Calculated results with some random noise added

Within approximate HSE06, Al on Si's site next to interstitial H in ZrSiO4 (I41/amd) is found to have a binding energy (positive if they attract) (between neutral defects) of 6.1 eV. Within approximate HSE06, a nearest-neighbor pair of a missing Ga atom and a Si_Sb substitution in zinc-blende GaSb (F-43m) (remark: Si_Sb–v_Ga can rearrange into a lower defect) is found to have a binding energy (positive if they attract) (Si_Sb(-1) + v_Ga(-2) → Si_Sb–v_Ga(-3)) of -0.57 eV. B on Si's site next to C on N's site in Si2N2O (Cmc21) was studied in approximate HSE06 (remark: B_Si–C_N can rearrange into a lower defect), where its reaction energy gain for B_Si(-1) + C_N(0) → B_Si–C_N(-1) equals 0.11 eV. A vacancy of Sn next to interstitial H in rutile SnO2 was studied in approximate HSE06 (remark: the host may rearrange around v_Sn–H_i(0); v_Sn–H_i can rearrange into a lower defect; v_Sn(0) can rearrange into a lower defect; the host may rearrange around v_Sn(0); v_Sn can rearrange into a lower defect), where its E_B (neutral) equals 2.84 eV.